Approximate values from a learned model

Task: estimate the ML-r2SCAN+rVV10 result for the Fe(110)/HfN(110) (rock salt type) interface (remark: this method failed a lab check).
Answer: work of separation 3.88 J/m²